Calculated results with some random noise added

Within approximate HSE06, the Y_Al-V_Al complex in α-Al2O3 (remark: Y_Al–v_Al(+1) can rearrange into a lower defect; the host may rearrange around Y_Al–v_Al(+1); Y_Al–v_Al can rearrange into a lower defect; the host may rearrange around v_Al(+1); v_Al can rearrange into a lower defect) is found to have a stabilization energy of the pair in Y_Al(0) + v_Al(+1) → Y_Al–v_Al(+1) of 0.92 eV.
Within approximate HSE06, the F_O-V_O pair in HfO2 [Pca21] is found to have a binding energy (positive if they attract) (F_O(-1) + v_O(-2) → F_O–v_O(-3)) of 1.32 eV.
Within approximate HSE06, the N_C-H_i complex in 3C-SiC [F-43m] is found to have a fixed-charge binding energy (q = +2) of -0.36 eV.
Within approximate HSE06, calcium in place of one gallium atom next to calcium substituting for gallium in wurtzite GaN is found to have a binding energy associated with Ca_Ga(-1) + Ca_Ga(0) → Ca_Ga–Ca_Ga(-1) of 0.48 eV.